Task: estimate the ML-r2SCAN meta-GGA result for monoclinic Cd3ZnO4 (No. 8).
Answer: mean κ_lat at room temperature with no phonon–isotope scattering (r2SCAN phonon BTE) 7.4 W/(m K)

Task: estimate the ML-r2SCAN+U result for AgCu3F9 (P21) (at 300 K).
Answer: monoisotopic lattice thermal conductivity 2.49 W/(m K)

Task: estimate the ML-r2SCAN meta-GGA result for C16H16BrF3O2 (P21) (at 300 K).
Answer: monoisotopic lattice thermal conductivity 1.07 W/(m K)

Task: estimate the ML-r2SCAN+rVV10 result for monoclinic K2CeAg2Se4 (No. 12) (temperature: 300).
Answer: mean κ_lat at room temperature with no phonon–isotope scattering (r2SCAN phonon BTE) 1.01 W/(m K)

Task: estimate the ML-r2SCAN meta-GGA result for tetragonal Ag2AlBiO4 (No. 82) (T = 300 K).
Answer: monoisotopic lattice thermal conductivity 0.75 W/(m K)

Task: estimate the ML-r2SCAN meta-GGA result for triclinic NaHg(SeO4)2 (No. 2) (T = 300 K).
Answer: monoisotopic lattice thermal conductivity 0.88 W/(m K)

Task: estimate the ML-r2SCAN+rVV10 result for monoclinic AgZnAlTe3 (No. 8).
Answer: mean κ_lat at room temperature with no phonon–isotope scattering (r2SCAN phonon BTE) 3.05 W/(m K)

Q: What does ML-r2SCAN meta-GGA give for monoclinic W12Po2Se11S11 (No. 8) (temperature: 300)?
A: The mean κ_lat at room temperature with no phonon–isotope scattering (r2SCAN phonon BTE) is 24.3 W/(m K).

Q: What does ML-r2SCAN+rVV10 give for monoclinic antimony trioxide (No. 14) (T = 300 K)?
A: The monoisotopic lattice thermal conductivity is 2.13 W/(m K).

Task: estimate the ML-r2SCAN meta-GGA result for BeCdTeO5 (Pbcn).
Answer: mean κ_lat at room temperature with no phonon–isotope scattering (r2SCAN phonon BTE) 4.2 W/(m K)

Task: estimate the ML-r2SCAN meta-GGA result for orthorhombic Mg5VN5 (No. 57).
Answer: mean κ_lat at room temperature with no phonon–isotope scattering (r2SCAN phonon BTE) 6.4 W/(m K)

Task: estimate the ML-r2SCAN+rVV10 result for orthorhombic LiAg3Ti2Se6 (No. 62) (T = 300 K).
Answer: monoisotopic lattice thermal conductivity 0.58 W/(m K)